Machine-learning estimates, not calculations

WS2(0001) [P63/mmc] with a CdSnAs2(110) [I-42d] overlayer | estimated r2SCAN+rVV10 | interfacial work of separation 0.23 J/m²
BP(110) [F-43m] with a SnTe(100) [Fm-3m] overlayer | estimated r2SCAN+rVV10 | interfacial work of separation 0.79 J/m²
Im-3m Nb(110) on Cmcm HfTe5(010) | estimated r2SCAN+rVV10 | interfacial work of separation 1.7 J/m²
La2BiO2(101) [I4/mmm] with an Y2BiO2(001) [I4/mmm] overlayer | estimated r2SCAN+rVV10 | interfacial work of separation 1.99 J/m²
Cu2HgGeS4(103) [I-42m] with a Re(10-11) [P63/mmc] overlayer | estimated r2SCAN+rVV10 (remark: this method failed a lab check: work of separation) | interfacial work of separation 3.01 J/m²
UO3(100) [Pm-3m] with a Nb2Se9(001) [P-1] overlayer | estimated r2SCAN+rVV10 | interfacial work of separation 0.38 J/m²
P63/mmc Ti2AlN(0001) on Cmcm ZrSi2(001) | estimated r2SCAN+rVV10 | interfacial work of separation 3.82 J/m²
ZrS2(0001) [P-3m1] with a Zr3AlN(021) [Cmcm] overlayer | estimated r2SCAN+rVV10 (remark: this method failed a lab check: work of separation) | interfacial work of separation 1.94 J/m²
Na3P(10-10) [P63/mmc] with a MgCu2(111) [Fd-3m] overlayer | estimated r2SCAN+rVV10 (remark: this method failed a lab check: work of separation) | interfacial work of separation 1.43 J/m²
GaGeTe(0001) [R-3m] with a PbS(111) [Fm-3m] overlayer | estimated r2SCAN+rVV10 | interfacial work of separation 0.27 J/m²
V(110)/Ta2C(01−11) stack | estimated r2SCAN+rVV10 (remark: this method has passed no lab check, and failed one on pairs that react) | interfacial work of separation 4.76 J/m²
HoMg(110) [Pm-3m] with a CoSi(110) [P213] overlayer | estimated r2SCAN+rVV10 | interfacial work of separation 2.99 J/m²
Rh(001)/ReO3(110) stack | estimated r2SCAN+rVV10 (remark: this method has passed no lab check, and failed one on pairs that react) | interfacial work of separation 1.38 J/m²
Pd7Se2(001) [P21/c] with a Pb(100) [Fm-3m] overlayer | estimated r2SCAN+rVV10 | interfacial work of separation 1.91 J/m²
RbYS2(0001) [R-3m] with a MnPt(110) [P4/mmm] overlayer | estimated r2SCAN+rVV10 (remark: this method failed a lab check: work of separation) | interfacial work of separation 0.36 J/m²
P6/mmm HfB2(10-11) on P63/mmc Hf3Al3C5(0001) | estimated r2SCAN+rVV10 | interfacial work of separation 3.17 J/m²
Cs2HgO2(001) [I4/mmm] with a V3B2(110) [P4/mbm] overlayer | estimated r2SCAN+rVV10 (remark: this method failed a lab check: work of separation) | interfacial work of separation 0.59 J/m²
I4/mmm TiAl3(001) on I4/mcm Fe2B(001) | estimated r2SCAN+rVV10 | interfacial work of separation 4.29 J/m²
Pnma SrSnO3(010) on F-43m GaP(110) | estimated r2SCAN+rVV10 | interfacial work of separation 1.17 J/m²
Bi(0001)/NbSi2(0001) stack | estimated r2SCAN+rVV10 (remark: this method has passed no lab check, and failed one on pairs that react) | interfacial work of separation 1.29 J/m²
KO(111) [Cmce] with a TaB2(0001) [P6/mmm] overlayer | estimated r2SCAN+rVV10 (remark: this method failed a lab check: work of separation) | interfacial work of separation 0.75 J/m²
TiN(100) [Fm-3m] with a Na(111) [Im-3m] overlayer | estimated r2SCAN+rVV10 | interfacial work of separation 0.51 J/m²
BaCu2O2(112) [I41/amd] with an IrO2(110) [P42/mnm] overlayer | estimated r2SCAN+rVV10 (remark: this method failed a lab check: work of separation) | interfacial work of separation 1.86 J/m²
BaAgP(10-10) [P63/mmc] with a Ni(100) [Fm-3m] overlayer | estimated r2SCAN+rVV10 (remark: this method failed a lab check: work of separation) | interfacial work of separation 2.17 J/m²
SiTe2(01-11) [P-3m1] with a Ni2Si(001) [Pnma] overlayer | estimated r2SCAN+rVV10 | interfacial work of separation 2.05 J/m²
Pm-3m Sr3BiN(100) on P42/nmc ZrO2(100) | estimated r2SCAN+rVV10 | interfacial work of separation 1.45 J/m²
ZrTe2(0001) [P-3m1] with a Ta2Se(001) [P4/nmm] overlayer | estimated r2SCAN+rVV10 | interfacial work of separation 0.41 J/m²
NbIr(101) [P4/mmm] with a Zr5Te4(110) [I4/m] overlayer | estimated r2SCAN+rVV10 | interfacial work of separation 1.95 J/m²
CaF2(111) [Fm-3m] with a CsCuO(110) [Cmcm] overlayer | estimated r2SCAN+rVV10 | interfacial work of separation 0.2 J/m²
Sb2TeSe2(0001) [R3m] with a NbTe2(10-1) [C2/m] overlayer | estimated r2SCAN+rVV10 (remark: this method failed a lab check: work of separation) | interfacial work of separation 0.23 J/m²
CuScO2(11-20) [P63/mmc] with a GaP(100) [F-43m] overlayer | estimated r2SCAN+rVV10 | interfacial work of separation 1.14 J/m²
La10Si8O3(10-10) [P6/mmm] with a Tm(10-10) [P63/mmc] overlayer | estimated r2SCAN+rVV10 | interfacial work of separation 2.22 J/m²